Estimates from a network trained on simulations for real and hypothetical materials (not calculations)

Within ML-r²SCAN, BaMoCoP2 (I-4m2) is found to have a G-modulus of 41.2 GPa.
Within ML-r²SCAN, a neutral N vacancy in Y6(NH2)2As5 (C2/m) (N-rich) is found to have a formation energy of 2.32 eV.
Pd<sub>7</sub>ZrO<sub>16</sub>(100) surface (I-4m2) was studied in ML-r²SCAN, where its surface formation energy equals 1.29 J/m2.
MgGaAlS<sub>4</sub> (Pnma) was studied in ML-GW (G0W0@r2SCAN), where its estimated band-gap energy equals 4.53 eV.
TaSe<sub>5</sub>(010) surface (Cmcm) was studied in ML-r2SCAN+D4, where its workfunction equals 4.36 eV.
calcium titanium trioxide (I4/mcm) was studied in ML-HSE, where its electronic contribution to the dielectric constant equals 5.04.
TiCu on 4H-SiC(0001) was studied in ML-r2SCAN with HSE06 band edges (remark: this method failed a lab check), where its n-SBH equals 1.22 eV.
CaCu<sub>2</sub>F<sub>6</sub> (C2/m) was studied in ML-HSE, where its estimated band-gap energy equals 4.97 eV.
KMn<sub>5</sub>Ge<sub>3</sub> (P4/nmm) was studied in ML-r²SCAN (remark: without LO-TO splitting), where its top zone-centre optical mode equals 270 cm^-1.
The (11-20) surface of Gd6RhO12 (R-3) (from the bulk band edges) was studied in ML-r²SCAN, where its valence band maximum below the vacuum level equals 4.19 eV.
TlAc<sub>2</sub>PaS<sub>6</sub> (R3) was studied in ML-DD-RSH-CAM with spin-orbit coupling, where its estimated band-gap energy equals 2.78 eV.
Within ML-r2SCAN+rVV10, the (11-20) surface of C3H16F7N (P63) is found to have a valence band maximum below the vacuum level of 8.54 eV.
Zn8GaAl15O32 (R-3m) (temperature: 300) was studied in ML-r²SCAN, where its Tr(κ<sub>L</sub>)/3 of the isotopically pure material at 300 K (BTE, r2SCAN functional) equals 22.2 W/m-K.
Within ML-r²SCAN, CaSnV<sub>2</sub>O<sub>8</sub> (C2/m) is found to have an electron band mass of 2.65 m0.
BaPdZrTe<sub>3</sub>(011) surface (P2<sub>1</sub>/m) was studied in ML-r2SCAN+rVV10, where its workfunction equals 4.35 eV.
Within ML-r2SCAN+U, Sr9Cr5O18 (Cmc21) is found to have an electron band mass of 24.4 m0.
Within ML-r²SCAN, DyScPt<sub>2</sub>Si<sub>2</sub>(10-12) surface (P-3m1) is found to have a workfunction of 3.90 eV.
Within ML-r2SCAN+U, K<sub>3</sub>Mo<sub>2</sub>O<sub>8</sub> (C2/c) (remark: without LO-TO splitting) is found to have a top zone-centre optical mode of 949 cm^-1.
Fe<sub>4</sub>Au (Pnma) was studied in ML-r²SCAN, where its direction-averaged coefficient of linear thermal expansion (CLTE) at 300 K equals 13.1 ×10⁻⁶ K⁻¹.
MgCdO<sub>2</sub> (Cm) (T/K = 300) was studied in ML-r²SCAN, where its isotopically pure κ<sub>ph</sub> equals 16.0 W/m-K.
Within an ML model of a dielectric-dependent hybrid + spin-orbit coupling, the BaSnO<sub>3</sub>–LaScO<sub>3</sub> heterointerface, pseudomorphic on SrHfO<sub>3</sub>(001) (remark: this method failed a lab check) is found to have a conduction band step from BaSnO<sub>3</sub> to LaScO<sub>3</sub> of 3.45 eV.
CaTbMgMnRh2 (Imma) was studied in ML-rev-vdW-DF2 (remark: 4f levels left out), where its estimated band-gap energy equals 0.00 eV.
Within ML-r2SCAN+U, Mn<sub>3</sub>F<sub>8</sub>·12H<sub>2</sub>O (P-1) is found to have an estimated band-gap energy of 1.09 eV.
Within ML-r²SCAN, SrSnN<sub>2</sub> (R-3m) is found to have an electronic contribution to the dielectric constant of 6.92.